Neural-network predictions (not simulated directly).

We ran ML-r2SCAN+rVV10 with HSE06 band edges on the interface between Fe(110) and ZrO2(−111) (baddeleyite structure) and found that its electron injection barrier is 1.45 eV.
We ran ML-r2SCAN+rVV10 with HSE06 band edges on the interface between CoAl(110) and Ta3N5(011) (pseudobrookite type) and found that its electron injection barrier is 0.19 eV.
When the interface between Ga(010) and CaSnO3(001) (orthorhombic perovskite type) is calculated with ML-r2SCAN+rVV10 with HSE06 band edges, the electron injection barrier is 0.47 eV.
We ran ML-r2SCAN+rVV10 with HSE06 band edges on the interface between Cu(001) and Sr-terminated SrSnO3(010) (orthorhombic perovskite type) and found that its electron injection barrier is 0.47 eV.